These calculated values have been blurred a little, so none is exact.

With exchange and correlation described by approximate r²SCAN, the migration barrier for 3D percolation for Ca migration by the interstitial mechanism in InP (F-43m, zinc-blende, charge +2) is about 1.3 eV.
Density functional theory with approximate r2SCAN (VASP, relaxed) puts the ΔΦBn for the Ga-for-Si substitution in layer 2 of a-Ti0.50(Si,Ge)0.50/Si0.5Ge0.5 interface sample 9 (site 1, NN: 2 Ge + 2 Si) at about 0.26 eV.
Applied to O-vacancy-assisted migration of O-site Cl in corundum alumina (1+ charge state) (remark: At the highest saddle the closed shell isn't the lowest electronic state), approximate HSE gives the migration energy in the (0 0 1) plane as 4.63 eV.
The value we adopt for the approximate PBE0 E_bind (> 0 is attractive) for (C(N)-P(Si))^{2-} formed from C(N)^{-} + P(Si)^{-} of C at the N position complexed with P at the Si position (C(N)–P(Si)) in β-silicon nitride (P6_3/m, #176) is 0.1 eV.
Note that the approximate r²SCAN lowest energy found at a separation of 4.34 Å relative to the nearest-neighbor pair (charge state 0) for Be at the Ga position complexed with Si at the Ga position (Be(Ga)–Si(Ga)) in beta-gallium oxide is -0.04 eV.
The table lists the approximate HSE max. ETS over solute jumps for In-vacancy-assisted migration of In-site Be in zinc-blende indium phosphide (4- charge state) (remark: The guest and the vacancy have formal charges of one sign, so they may repel, and be kept together only by the definition) as 2.20 eV.
We report the approximate r2SCAN+rVV10 with HSE06 band edges Schottky barrier to the conduction band for Cmc21 MoP2(021) on P42/m La2Pd2O5(111) (remark: this method failed a lab check: a barrier's change between two metals on one substrate) as 1.25 eV.
The approximate HSE value of the E_bind (> 0 is attractive) for neutral defects for N on P's site next to P on In's site in zinc-blende InP (F-43m) is about 0.83 eV.
Method: approximate r2SCAN (VASP, relaxed); property: ΔΦBn; structure: P for Si in plane 1 (site 1, with 1 Co and 3 Si as neighbours) at a contact of amorphous Co0.50Si0.50 on Si, sample 2; value: about -0.12 eV.
For 1L HfSe2 contacted by graphite, the work of separation without relaxation at the approximate r2SCAN+rVV10 level of theory is about 0.54 J m⁻².
Turning to B at the Be position complexed with a vacancy on the O sublattice (B(Be)–V(O)) in wurtzite beryllium oxide (P6_3mc, #186) (remark: B_Be–v_O can rearrange into a lower defect), the approximate r²SCAN metastable (0/+) donor level above the valence band amounts to 6.6 eV.
The value we adopt for the approximate HSE06 with spin–orbit coupling valence band offset of In0.75Al0.25As0.625P0.375 with respect to In0.9375Ga0.0625P of In0.75Al0.25As0.625P0.375/In0.9375Ga0.0625P on a (001) InP substrate is about 0.08 eV.
For substitutional As complexed with substitutional S (As(Ge)–S(Ge)) in diamond-cubic germanium (Fd-3m, #227), the E_bind (> 0 is attractive) for neutral defects at the approximate HSE level of theory is 0.4 eV.
Within the approximate r²SCAN approximation, the energy to transfer the dopant from the Si0.5Ge0.5 interior to the interface for S in place of Ge or Si at the interface of Si0.5Ge0.5 on Si(111) (0.65×10¹⁴ per cm²) (remark: the alloy is an ordered stand-in) takes the value about -0.12 eV.
In the case of Si at the Sb position complexed with a vacancy on the Sb sublattice (Si(Sb)–V(Sb)) in cubic gallium antimonide (remark: Si_Sb–v_Sb can rearrange into a lower defect), the metastable (+/2+) double donor level below the conduction band from approximate HSE is about 0.54 eV.
